These calculated values have been blurred a little, so none is exact

approximate HSE06 predicts that substitutional Al on the Ga site next to a single N interstitial in wurtzite GaN has a +1/0 ionization level above the VBM of 2.88 eV.
approximate HSE06 gives a boron atom occupying a silicon site next to zirconium replacing a silicon atom in α-quartz SiO2 (remark: the host may rearrange around B_Si–Zr_Si(+1)) a location of ε(+1/0) above the valence band edge of 0.46 eV.